ML-r2SCAN+U gives the (0 0 1) surface of CaNi2Ta2O8 (space group P-1, triclinic) (from the bulk band edges) an ionization potential (IP) of 5.87 eV.
ML-r2SCAN+rVV10 predicts that Pt3Sn(111) on hafnium oxide (−111) (baddeleyite type) (remark: this method failed a lab check) has a work of interfacial separation per unit area of 1.07 J/m2.
ML-hybrid DFT (HSE06) predicts that a Zn-on-Se antisite (Zn_{Se}) in Zn3SrSe4 (space group I-42m, tetragonal) (remark: further charges may be stable) has an acceptor level (0/−) above E_v of 2.10 eV.
an ML model of the study of adsorption in HSE06 (starting from r2SCAN's structures) gives the (0 1 0) surface of TiV3SiPt (space group P2_1/c, monoclinic) a ΔE_ads(OH) at the HSE06 level of -2.02 eV.
ML-r2SCAN+rVV10 with HSE06 band edges gives a CoPt(101) [P4/mmm] contact to hafnium oxide (10-1) [P2_1/c] (remark: this method failed a lab check) a Φ_Bn of 2.46 eV.
ML-r2SCAN+rVV10 gives magnesium oxide (100) [Fm-3m] on an aluminum fluoride (0001) [R-3c] substrate (remark: this method failed a lab check) an interface separation energy of 0.54 J/m2.
ML-DFT (r2SCAN) predicts that a-B2O3–TiO2–GeO2 (38.9 mol% B2O3, 50 mol% TiO2, 11.1 mol% GeO2) (remark: a learned potential made the glass) has an ε_s of 9.1.
ML-DFT (r2SCAN) predicts that Ir3GaLi4O8 (space group R-3m, rhombohedral) has an effective mass of electrons of 0.90 mₑ.
ML-DFT (r2SCAN) gives the (2 0 1) surface of AuFrSi2Cl6 (space group Pa-3, cubic) an ionization potential (IP) of 6.53 eV.
ML-r2SCAN+rVV10 gives the (0001) surface of BiAgS2 (space group R-3m) an ionization potential (IP) of 4.91 eV.
ML-DFT (r2SCAN) gives Pt2Sc6Nb (space group P4/mmm, tetragonal) a bulk modulus B of 89 GPa.
ML-DFT (r2SCAN) predicts that the (0 0 1) surface of PbCu2Na2Ge4 (space group C2/m, monoclinic) has an E_surf of 0.45 J/m2.
ML-r2SCAN+rVV10 predicts that Cu2In3Ge2P4 (space group P-3m1, trigonal) has a plasma frequency of 3.10 eV.
ML-r2SCAN+rVV10 predicts that the (100) surface of Au3VS4 (space group P-43m) has an ionization potential (IP) of 4.67 eV.
ML-DFT (r2SCAN) predicts that Ca3Au2Si4 (space group C2/m) has a plasma frequency of 3.55 eV.
ML-HSE06 + spin-orbit coupling predicts that the Al0.8125In0.1875P/Ga0.625Al0.375P interface, pseudomorphic on Al0.9375Ga0.0625P0.75Sb0.25(110) (remark: this method failed a lab check) has a conduction band offset (Al0.375Ga0.625P relative to In0.1875Al0.8125P) of 0.12 eV.